Q: What does ML-r2SCAN give for tetragonal rubidium pertechnetate (I4₁/a)?
A: The electron effective mass is 3.5 m_0.

Q: What does ML-r2SCAN+rVV10 give for amorphous Ge₃₀Sb₂₁Si₁₄Te₃₅ (remark: a learned potential made the glass)?
A: The formation energy relative to the pure elements is 0.09 eV atom⁻¹.

Task: estimate the ML-r2SCAN result for triclinic Pt₂Ni₅V₂ (P1̄).
Answer: formation energy from the elements -0.25 eV atom⁻¹

Q: What does ML-r2SCAN give for the (100) monoclinic HfMgSm₂O₆ surface (P2₁/c)?
A: The surface energy per unit area is 1.48 J/m^2.

Q: What does ML-HSE06 + SOC give for the InₓAl₁₋ₓAs (x = 0.75)/In₀.₅₆₂₅Al₀.₄₃₇₅As₀.₅Sb₀.₅ interface, strained to InAs (001) (remark: this method failed a lab check)?
A: The valence band offset (In₀.₇₅Al₀.₂₅As relative to In₀.₅₆₂₅Al₀.₄₃₇₅As₀.₅Sb₀.₅) is -0.26 eV.

Task: estimate the ML-r2SCAN+rVV10 result for a ZnCl₂ (010)/InP (111)B stack (remark: this method failed a lab check).
Answer: ideal work of separation 0.88 J/m^2

Q: What does ML-r2SCAN give for orthorhombic potassium trifluoroberyllate (Pnma)?
A: The low-frequency dielectric constant is 4.96.

Task: estimate the ML-r2SCAN result for hexagonal AlTi₅Ge₃ (P6₃/mcm).
Answer: formation energy from the elements -0.66 eV atom⁻¹

Task: estimate the ML-r2SCAN result for a neutral Nd vacancy defect (VNd) in X1-neodymium monosilicate (Nd-rich).
Answer: formation energy 13.43 eV

Q: What does ML-r2SCAN+U give for a neutral Y vacancy in YAs2O5 (Pnma) (Y-rich)?
A: The formation energy is 13.04 eV.

Task: estimate the ML-r2SCAN+rVV10 result for a NiSi (001)/CaMg₂As₂ (101̄1) stack (remark: this method failed a lab check).
Answer: ideal work of separation 1.17 J/m^2

Q: What does ML-r2SCAN with HSE06 band edges give for LaPb3 on AlN(000-1) (remark: this method failed a lab check)?
A: The n-SBH is 3.01 eV.